Machine-learning estimates, not calculations

With ML-predicted HSE06, we obtain for one Sc atom in place of a host In atom and Ca occupying one In site on neighbouring sites in zinc-blende InP a binding energy (positive if they attract) (Ca_In(-1) + Sc_In(0) → Ca_In–Sc_In(-1)) of -0.01 eV.
With ML-predicted HSE06, we obtain for the nearest-neighbour configuration of K at an interstitial site and an interstitial Li atom in monoclinic HfO2 (space group P21/c) a binding energy (positive if they attract) (between neutral defects) of 0.77 eV.
With surrogate HSE06, we obtain for the I-on-O substitution directly beside the Ta_Be substitutional defect in wurtzite BeO (space group P63mc) a pair binding energy at total charge +2 of 0.09 eV.
Calculations on the 1NN complex of Zn occupying one Al site with the Re_Al substitutional defect in alpha-Al2O3 (space group R-3c) with ML-predicted HSE06 yield an energy gain upon Re_Al(+3) + Zn_Al(0) → Re_Al–Zn_Al(+3) of 1.28 eV.
With estimated HSE06, we obtain for Cl on S's site next to Mg on Mo's site in molybdenite (MoS2) (space group P63/mmc) a binding energy for Cl_S(+1) + Mg_Mo(-1) → Cl_S–Mg_Mo(0) of 1.38 eV.
With ML-HSE06, we obtain for the Al_Si-Sc_Si pair in orthorhombic Si2N2O a binding energy for Al_Si(-1) + Sc_Si(0) → Al_Si–Sc_Si(-1) of 0.34 eV.
Calculations on Be on the Al sublattice paired with Fe occupying one Al site at nearest-neighbour distance in wurtzite AlN with estimated HSE06 yield a neutral binding energy of 0.29 eV.
With surrogate HSE06, we obtain for S on the Sb site paired with Te at a Sb site in zinc-blende GaSb an equilibrium binding energy at the conduction band's bottom of 0.44 eV.
Calculations on an interstitial C atom directly beside Te at a site normally held by O in alpha-quartz SiO2 (space group P3221) with ML-estimated HSE06 yield a binding energy associated with Te_O(0) + C_i(-2) → Te_O–C_i(-2) of 1.56 eV.
Calculations on the nearest-neighbour configuration of W on the Ga sublattice and C substituting for O in β-Ga2O3 with ML-predicted HSE06 yield a complex binding energy, C_O(0) + W_Ga(+2) → C_O–W_Ga(+2) of 0.77 eV.
Calculations on the N_O-Co_i complex in monoclinic ZrO2 with ML-predicted HSE06 yield a binding energy (positive if they attract) (between neutral defects) of 3.02 eV.
With surrogate HSE06, we obtain for Be at an interstitial site next to the P_Ge substitutional defect in zinc-blende SiGe (an ordered alloy) a complex binding energy for total charge +1 of 0.3 eV.
Calculations on Li substituting for Zn in the first coordination shell of the Zr-on-Zn substitution in wurtzite ZnO (space group P63mc) with surrogate HSE06 yield a binding energy (positive if they attract) (Li_Zn(-1) + Zr_Zn(+2) → Li_Zn–Zr_Zn(+1)) of 1.11 eV.
With estimated HSE06, we obtain for substitutional Ag on the Si site next to an interstitial O atom in c-Si a binding energy of the pair in charge state -1 of 0.5 eV.
Calculations on the F_i defect and a single F interstitial on neighbouring sites in BN (space group F-43m) with ML-predicted HSE06 yield a defect-pair binding energy for F_i(0) + F_i(0) → F_i–F_i(0) of 2.91 eV.
Calculations on the nearest-neighbour configuration of the W-on-Ga substitution and one Y atom in place of a host In atom in InGaZnO4 (space group P2/m) (an ordered alloy) with ML-HSE06 yield a binding energy of the complex formed via W_Ga(+2) + Y_In(0) → W_Ga–Y_In(+2) of 0.09 eV.
Calculations on the nearest-neighbour pair of substitutional Zr on the Ga site and a single O atom replacing As in In0.5Ga0.5As, with In and Ga in alternate (001) planes (the real alloy is mostly random) with surrogate HSE06 yield a complex binding energy for total charge +2 of 0.06 eV.
With estimated HSE06, we obtain for the 1NN complex of Cl substituting for O with substitutional Be on the Zr site in zircon, ZrSiO4 a binding energy, neutral complex from neutral partners of 6.81 eV.
With ML-estimated HSE06, we obtain for iodine at an oxygen site next to a niobium atom occupying a titanium site in rutile TiO2 a binding energy (positive if they attract) (I_O(+3) + Nb_Ti(+1) → I_O–Nb_Ti(+4)) of -0.1 eV.
Calculations on N on O's site next to interstitial F in C-type Sc2O3 with surrogate HSE06 yield a charge-conserving binding energy for N_O(-1) + F_i(-1) → N_O–F_i(-2) of -0.15 eV.
Calculations on the C interstitial immediately neighbouring F at an interstitial site in diamond-cubic Ge (space group Fd-3m) with surrogate HSE06 yield a complex binding energy for total charge -1 of 0.97 eV.
With ML-estimated HSE06, we obtain for F on Te's site next to P on Zn's site in zinc-blende ZnTe a binding energy evaluated at mid-gap of 1.06 eV.
Calculations on the Lu_Al-Na_La complex in rhombohedral LaAlO3 with ML-estimated HSE06 yield a binding energy of the neutral pair of 0.86 eV.
Calculations on Li on Ga's site next to Sn on Ga's site in wurtzite GaN (space group P63mc) with ML-estimated HSE06 yield a binding energy in the neutral charge state of 3.23 eV.